Estimates, from a fitted model

# ML-estimated Debye temperature [kelvins]; ML-estimated atomic volume Ω [Å³ per atom]; ML-estimated formation enthalpy [eV/atom]; ML-estimated bulk modulus B [GPa]
HfN3TaV is 520, 10.53, -1.42, 280
GePdRh2 is 280, 14.00, -0.44, 210
Cs3Mg5Ge2As7 is 230, 28.4, -0.62, 29
CaBiPd is 200, 23.9, -0.80, 68
Mo0.86Re0.14 is 440, 15.45, -0.02, 280
CsFeGa is 140, 31.6, -0.04, 19
Ba0.1Sc0.9MnSi is 440, 17.19, -0.63, 100
Hf3Ir is 180, 19.89, -0.63, 140
C3MnO3Sr3 is 310, 15.93, -1.74, 67
Li3Sr2Y is 200, 34.8, -0.01, 16
Ba2.95Ag0.05Sn0.77Bi2.23S8 is 220, 27.4, -1.25, 42
Cu5O18Se3Zn4 is 360, 12.30, -1.12, 73
AsRu2Ti is 420, 13.86, -0.65, 230
GePdTi2 is 350, 15.78, -0.66, 140
Ca3.8Sm0.2Bi3 is 180, 31.7, -0.96, 41
Ni0.8Pt0.2B1.97 is 590, 8.11, -0.18, 240
Ir0.58Rh0.36Se1.97S0.03 is 240, 18.81, -0.44, 120
Ge2Mn3Te6 is 160, 27.6, -0.34, 28
Ni6Fe6C is 390, 11.06, -0.04, 180
Gd0.61Sc0.39MnSi is 390, 17.93, -0.67, 90
O6RbSb2 is 380, 15.02, -1.74, 110
NiS1.19Se0.81 is 350, 16.45, -0.40, 80
ZrN0.374C0.561 is 670, 12.72, -1.48, 230
Rh3Sb4Zr3 is 310, 19.57, -0.92, 130